{"formula": "C3IrLa6Rh2", "sg": "C2/m", "xc": "ML-r2SCAN", "estimated band gap [eV]": 0.0}
{"formula": "HfIn2N4Zn", "sg": "Fdd2", "xc": "ML-r2SCAN", "estimated band gap [eV]": 1.0}